Estimated by a model fitted to DFT

| Formula | Theory | Remark | Work of separation W_sep [J/m2] |
|---|---|---|---|
| tetragonal molybdenum monoboride (001)/tetragonal tin monoxide (001) | surrogate r²SCAN+rVV10 | this method failed a lab check: work of separation | 1.3 |
| interface between bismuth (0001) and S-terminated 211 MAX-structured Ti2SC (0001) | surrogate r²SCAN+rVV10 | this method has passed no lab check, and failed one on pairs that react | 0.7 |
| cubic lead selenide (100)/cubic magnesium silicide (110) | surrogate r²SCAN+rVV10 | - | 1.1 |
| monoclinic lanthanum oxyorthosilicate (100)/cubic rubidium iodide (100) | surrogate r²SCAN+rVV10 | - | 0.6 |
| Ce(001) on WO2(111) (tugarinovite structure) | surrogate r²SCAN+rVV10 | this method has passed no lab check, and failed one on pairs that react | 2.6 |
| tetragonal PdHg (101)/rhombohedral thallium antimony telluride (11-20) | surrogate r²SCAN+rVV10 | this method failed a lab check: work of separation | 0.9 |
| face-centered cubic aluminum (111)/orthorhombic BaPd (010) | surrogate r²SCAN+rVV10 | - | 1.3 |
| t-ZrO2 (001)/trigonal CaZn2As2 (0001) | surrogate r²SCAN+rVV10 | - | 0.8 |
| zircon-type zirconium silicate (110)/tetragonal nickel fluoride (100) | surrogate r²SCAN+rVV10 | - | 2.1 |
| cubic manganese selenide (100)/hexagonal SrIn2P2 (10-10) | surrogate r²SCAN+rVV10 | - | 0.5 |
| I-42d AgAlSe2(101) on P4/nmm LaOF(100) | surrogate r²SCAN+rVV10 | - | 1 |
| interface between gold (111) and W-terminated CuAl2-structured ditungsten boride (001) | surrogate r²SCAN+rVV10 | this method has passed no lab check, and failed one on pairs that react | 3.9 |